Properties predicted by machine learning for possibly hypothetical materials (not calculations)

Q: What does ML-r2SCAN give for Al₁₀Ge₂O₁₉ (space group Pm, monoclinic)?
A: The high-frequency dielectric constant ε∞ is 2.82.